These calculated values have been blurred a little, so none is exact

[approximate HSE06] sapphire (Al2O3), 1NN complex of one Ca atom in place of a host Al atom with Ga occupying one Al site (remark: some electrons of Ca_Al–Ga_Al(-3) may be the host's own; some electrons of Ga_Al(-2) may be the host's own): reaction energy gain for Ca_Al(-1) + Ga_Al(-2) → Ca_Al–Ga_Al(-3) = -0.26 eV
[approximate HSE06] wurtzite AlN, Ga on Al's site next to interstitial N: binding energy (positive if they attract) (Fermi level at mid-gap) = -0.36 eV
[approximate HSE06] orthorhombic Si2N2O, C_N-V_N complex (remark: C_N–v_N can rearrange into a lower defect; v_N can rearrange into a lower defect): reaction energy gain for C_N(-1) + v_N(-1) → C_N–v_N(-2) = 0.16 eV
[approximate HSE06] ferroelectric orthorhombic HfO2, Ti at a site normally held by Hf paired with the Sr-on-Hf substitution at nearest-neighbour distance (remark: the host may rearrange around Sr_Hf–Ti_Hf(+2); the host may rearrange around Sr_Hf(+2)): pair binding energy at total charge +2 = 0.28 eV
[approximate HSE06] diamond cubic Si [Fd-3m], Sb on Si's site next to interstitial C: fixed-charge binding energy (q = 0) = 0.38 eV
[approximate HSE06] 4H-SiC, complex of magnesium on the silicon site and a N_C substitution: energy released by the reaction Mg_Si(-1) + N_C(+1) → Mg_Si–N_C(0) = 1.84 eV
[approximate HSE06] β-Ga2O3, C_O-Hf_Ga complex: fixed-charge binding energy (q = +1) = -0.86 eV
[approximate HSE06] α-quartz SiO2, interstitial F next to interstitial H (remark: F_i can rearrange into a lower defect): Fermi-level-dependent binding energy at mid-gap = 2.13 eV
[approximate HSE06] zinc-blende GaAs [F-43m], Si_As substitution paired with substitutional silicon on the gallium sublattice: energy gain upon Si_As(-1) + Si_Ga(+1) → Si_As–Si_Ga(0) = 0.43 eV
[approximate HSE06] m-ZrO2, Ca at a site normally held by Zr and Ca on the Zr sublattice on neighbouring sites (remark: the host may rearrange around Ca_Zr–Ca_Zr(-2); the host may rearrange around Ca_Zr(0)): fixed-charge binding energy for Ca_Zr(-2) + Ca_Zr(0) → Ca_Zr–Ca_Zr(-2) = 0.02 eV
[approximate HSE06] ZB InP, S_P-Se_P pair: binding energy (attraction positive) for S_P(+1) + Se_P(+1) → S_P–Se_P(+2) = -0.41 eV
[approximate HSE06] anatase TiO2 [I41/amd], Mg_Ti substitutional defect and N occupying one O site side by side (remark: Mg_Ti–N_O(+5) has rearranged away from the named sites; Mg_Ti–N_O(+5) may not be converged; the host may rearrange around N_O(+7); N_O(+7) may not be converged): pair binding energy (Mg_Ti(-2) + N_O(+7) → Mg_Ti–N_O(+5)) = 2.61 eV
[approximate HSE06] HfZrO4 [Pc], substitutional C on the O site in the first coordination shell of a single H interstitial, an ordered alloy: charge-conserving binding energy for C_O(+2) + H_i(+1) → C_O–H_i(+3) = 0.79 eV
[approximate HSE06] hexagonal GaN, complex of S occupying one N site and In at a site normally held by Ga at nearest-neighbour separation: neutral complex dissociation energy = -0.12 eV
[approximate HSE06] bixbyite In2O3, Hf on In's site next to interstitial O: binding energy (positive if they attract) (Hf_In(+1) + O_i(-2) → Hf_In–O_i(-1)) = 1.49 eV
[approximate HSE06] crystalline InGaZnO4, with Ga and Zn ordered in rows, lithium in place of one zinc atom paired with a vacancy on the zinc site (remark: the host may rearrange around Li_Zn–v_Zn(0); the host may rearrange around v_Zn(+1); a lower state of v_Zn(+1) may be missing): defect-pair binding energy for Li_Zn(-1) + v_Zn(+1) → Li_Zn–v_Zn(0) = 0.8 eV